Surrogate-model predictions

According to ML-predicted r2SCAN+rVV10, P63/mmc AgAlO2(10-10) on Immm RbO(001) has a work of separation of 0.43 J/m².
At the ML-predicted r2SCAN+rVV10 level, Fd-3m CoAl2O4(100) on Pm-3m ScF3(100) shows a work of separation of 2.46 J/m².
According to ML-predicted r2SCAN+rVV10, the cubic scandium trialuminide (100)/monoclinic molybdenum dioxide (010) interface has a work of separation of 2.58 J/m².
According to ML-predicted r2SCAN+rVV10, the tetragonal Pd4Se (100)/rock-salt cadmium oxide (100) interface (remark: this method failed a lab check: work of separation) has a work of separation of 1.61 J/m².